Machine-learning estimates, not calculations

Crystal	Functional	Remark	Work of separation [J m-2]
hexagonal Hf (101̄0) covered by hexagonal Ta₄AlC₃ (0001)	ML-estimated r2SCAN+rVV10	-	4.4
Fm-3m Ag(100) on I4/mmm TaNi2(112)	ML-estimated r2SCAN+rVV10	-	2.6
orthorhombic CoB (001) covered by tetragonal MoSi₂ (001)	ML-estimated r2SCAN+rVV10	-	4.4
Al₃Sc (111) on AlPO₄ (101̄2)	ML-estimated r2SCAN+rVV10	this method failed a lab check: a work of adhesion's change between two substrates	0.8
B1 HoS (100) covered by monoclinic ZrTe₃ (001)	ML-estimated r2SCAN+rVV10	-	1
L12 ThRh₃ (111) covered by hexagonal MoN (112̄0)	ML-estimated r2SCAN+rVV10	-	4.1
rhombohedral KLuS₂ (0001) covered by hexagonal Mo₂GaC (0001)	ML-estimated r2SCAN+rVV10	this method failed a lab check: work of separation	0.4
rhombohedral ZnGeO₃ (0001) covered by TaN (112̄0) [P6̄m2]	ML-estimated r2SCAN+rVV10	this method failed a lab check: work of separation	2.1
cubic Li₂Te (110) covered by cubic AlP (110)	ML-estimated r2SCAN+rVV10	-	0.5
rhombohedral CdCN₂ (011̄2) covered by tetragonal MoO₂ (100)	ML-estimated r2SCAN+rVV10	this method failed a lab check: work of separation	0.6
orthorhombic ScAlN₂ (010) [wurtzite (10-10)] covered by cubic Mo₃Ge (100)	ML-estimated r2SCAN+rVV10	this method failed a lab check: work of separation	2.9
I4/m Nb5Te4(110) on R-3m Y2C(0001)	ML-estimated r2SCAN+rVV10	-	1.7
trigonal Mg₄Ta₂O₉ (0001) covered by tetragonal WSi₂ (110)	ML-estimated r2SCAN+rVV10	this method failed a lab check: work of separation	0.9
Ga(010) on YAlO3(001) (orthorhombic perovskite structure)	ML-estimated r2SCAN+rVV10	this method failed a lab check: a work of adhesion's change between two substrates	1
Pm-3m LaZn(110) on Pnma YF3(010)	ML-estimated r2SCAN+rVV10	this method failed a lab check: work of separation	0.6
hexagonal NbN (101̄0) covered by hexagonal Tm (0001)	ML-estimated r2SCAN+rVV10	-	3.8
tetragonal ScPO₄ (100) covered by hexagonal Hf (101̄1)	ML-estimated r2SCAN+rVV10	this method failed a lab check: work of separation	1.6
cubic BaS (100) covered by tetragonal NiSi₃P₄ (100)	ML-estimated r2SCAN+rVV10	-	0.4
Ir (001) on BaO-terminated BaSnO₃ (001)	ML-estimated r2SCAN+rVV10	this method failed a lab check: a work of adhesion's change between two substrates	1
Pm-3m TiRu(111) on Fm-3m Rb2O(111)	ML-estimated r2SCAN+rVV10	this method failed a lab check: work of separation	0.8
orthorhombic Cr₃C₂ (100) covered by cubic ScSb (100)	ML-estimated r2SCAN+rVV10	-	2.7
R-3m KLaO2(10-14) on Pnma CaTiO3(010)	ML-estimated r2SCAN+rVV10	-	2.5
C2/m Ni3Sn4(100) on P63mc ZnO(10-10)	ML-estimated r2SCAN+rVV10	this method failed a lab check: work of separation	1.8
hexagonal Ru (0001) covered by orthorhombic Pd₃S (001)	ML-estimated r2SCAN+rVV10	-	3.2